# Machine-learning estimates for real and hypothetical materials (not first-principles results)

With ML-r2SCAN meta-GGA, we obtain for ScAs/AlGaN2(0001) an areal energy density of the interface of 0.91 J m-2.
With ML-r2SCAN meta-GGA, we obtain for RhIn on Ge(111) an areal energy density of the interface of 0.48 J m-2.
With ML-r2SCAN meta-GGA, we obtain for Sn/AlN(0001) an areal energy density of the interface of 1.81 J m-2.
With ML-r2SCAN meta-GGA, we obtain for YSe/Cd2SeTe(001) an areal energy density of the interface of -0.71 J m-2.
Calculations on PdTe/4H-SiC(0001) with ML-r2SCAN meta-GGA yield an areal energy density of the interface of 1.21 J m-2.
With ML-r2SCAN meta-GGA, we obtain for Au2Pb on Si(110), with segregated Ag an areal energy density of the interface of 0.60 J m-2.
Calculations on Gd on N-terminated diamond(001) with ML-r2SCAN meta-GGA yield an areal energy density of the interface of 0.13 J m-2.
With ML-r2SCAN meta-GGA, we obtain for TiRu/BP(110) an areal energy density of the interface of 1.57 J m-2.
With ML-r2SCAN meta-GGA, we obtain for Rh2Si/ZnO(10-10) an areal energy density of the interface of 1.25 J m-2.
With ML-r2SCAN meta-GGA, we obtain for PtSn2 on ZnS(110) an areal energy density of the interface of 0.94 J m-2.
With ML-r2SCAN meta-GGA, we obtain for HfSi/Ga2AsP(001) an areal energy density of the interface of 0.82 J m-2.
With ML-r2SCAN meta-GGA, we obtain for Ti3Pt5 on GaN(10-10) an areal energy density of the interface of 1.07 J m-2.
Calculations on WIr3 on InGaP2(001) with ML-r2SCAN meta-GGA yield an areal energy density of the interface of 1.02 J m-2.
With ML-r2SCAN meta-GGA, we obtain for LaOs2/SiGe(100) an areal energy density of the interface of -0.87 J m-2.
With ML-r2SCAN meta-GGA, we obtain for MoNi3/ZnS(001) an areal energy density of the interface of 1.38 J m-2.
Calculations on ZrBi/AlGaN2(10-10) with ML-r2SCAN meta-GGA yield an areal energy density of the interface of 0.20 J m-2.
Calculations on Ag/AlGaN2(000-1) with ML-r2SCAN meta-GGA yield an areal energy density of the interface of 2.15 J m-2.
Calculations on Hf3Ge2/AlGaN2(000-1) with ML-r2SCAN meta-GGA yield an areal energy density of the interface of 0.35 J m-2.
With ML-r2SCAN meta-GGA, we obtain for VPt3 on AlGaN2(000-1) an areal energy density of the interface of 1.58 J m-2.
With ML-r2SCAN meta-GGA, we obtain for Eu/H-terminated diamond(100) an areal energy density of the interface of 0.60 J m-2.
With ML-r2SCAN meta-GGA, we obtain for PtSn2/AlGaSb2(001) an areal energy density of the interface of 0.47 J m-2.
Calculations on GdSi on CdSe(10-10) with ML-r2SCAN meta-GGA yield an areal energy density of the interface of -0.93 J m-2.
With ML-r2SCAN meta-GGA, we obtain for MgAg/4H-SiC(000-1) an areal energy density of the interface of 1.84 J m-2.
Calculations on TaV2 on Si(001), with segregated N with ML-r2SCAN meta-GGA yield an areal energy density of the interface of -0.10 J m-2.